These calculated values have been blurred a little, so none is exact

The indium–cobalt complex (In_Si–Co_i) in Si was studied in approximate HSE06, where its pair binding energy for (In_Si–Co_i)^{0} from In_Si^{-1} + Co_i^{+1} (energy released on pairing) equals 0.42 eV.

Within approximate HSE06, N on O's site next to a vacancy of Ga in InGaZnO4 (space group P2/m) (an ordered alloy) (remark: the host may rearrange around N_O–v_Ga(+2); the host may rearrange around N_O(+2); the host may rearrange around v_Ga(0); v_Ga can rearrange into a lower defect) is found to have a pair binding energy for (N_O–V_Ga)^{+2} from N_O^{+2} + V_Ga^{0} (energy released on pairing) of 5.56 eV.